Estimated by a model fitted to DFT

{"compound": "bct indium(110) grown on tetragonal BaAl2Te4(100)", "method": "ML-estimated r2SCAN+rVV10", "remark": "this method failed a lab check: work of separation", "ideal work of separation (W_sep) [J m-2]": 0.3}
{"compound": "Pm-3m PrMg(100) on Pm-3m LaAlO3(100)", "method": "ML-estimated r2SCAN+rVV10", "remark": "this method failed a lab check: work of separation", "ideal work of separation (W_sep) [J m-2]": 2.7}